Wherever a method is named below, the value is a machine-learned estimate of what it would give, not a calculation or measurement. Some random noise has been added.

As for TaN-terminated TaN(11-21) (ε-TaN type) covered first with a sheet density of 1.1e15 H atoms per cm² and then with Sb(0001) (remark: not checked against measurements), the film-substrate work of separation (including relaxation, with the impurity remaining on the surface where it is more stable) with ML-DFT (r2SCAN) comes out at about 0.2 J/m².
ML-hybrid DFT (HSE06) interstitial trapping energy (energy before capture minus energy after, neutral charge states throughout) for the complex formed when the Au_i defect joins a vacancy whose nearest neighbours include three Sb in diamond-cubic Ge (Fd-3m): about 3.27 eV.
ML-DFT (r2SCAN) puts the dopant segregation energy (best interface site relative to the semiconductor interior, negative if the interface is preferred) for the CaSi/Si(110) heterointerface hosting one Te atom in place of a host Si atom (remark: an idealized interface) at -1.42 eV.
Q: What is the ML-DFT (r2SCAN) interfacial work of separation for a layer of Cd(0001) on a substrate of Al-terminated 211 MAX-structured Ti2AlN(0001) with Cl at an areal density of 7.5 nm^-2 sandwiched between them (remark: not checked against measurements)? A: 0.0 J/m².
The table lists the ML-hybrid DFT (HSE06) binding energy of the complex for neutral pair from neutral constituents (isolated defects minus complex) for a nearest-neighbor Bi_Se–Hf_i pair in 2H-Se2W (#194) as 1.0 eV.
Going by ML-DFT (r2SCAN), the work of adhesion (energy per area to part the interface into relaxed surfaces, leaving the impurity where the energy is lower) for the Ni(001)/Mg-terminated cubic perovskite-structured KMgF3(001) boundary decorated with Cl at 0.46 monolayer coverage (remark: not checked against measurements) should be 0.14 J/m².
What does ML-hybrid DFT (HSE06) give for the Eb (energy released on pairing) for neutral defects of Ta on Si's site next to interstitial O in ZrSiO4 (I41/amd)? 4.4 eV.
For reference, the ML-DFT (r2SCAN) segregation energy (minimum dopant energy over interface sites minus its energy within the semiconductor) for an interstitial Sc atom at the plane of contact between Mo3Ge and Ge(001) (remark: an idealized interface) is about -2.7 eV.
The separation energy per unit area (after relaxation, impurity kept on the side that minimizes the energy) obtained with ML-r2SCAN+rVV10 for Ta(110) deposited over S impurities at 7.1e14 cm⁻² on ZrO2-terminated cubic perovskite-structured BaZrO3(001) (remark: this method failed a lab check: a work of adhesion's change between two substrates) is about 0.8 J/m².
The entry for the first-neighbour pair formed by an adsorbed Al atom and the O_Se substitutional defect in 1L WSe2 records the ML-hybrid DFT (HSE06) binding energy (neutral pair relative to its separate neutral parts, positive if bound) as 1.2 eV.
The ML-hybrid DFT (HSE06) value of the binding energy (positive if they attract) (between neutral defects) for the Cd_Ge–Mn_Ge center in zinc blende SiGe (chemically ordered alloy) is 0.6 eV.
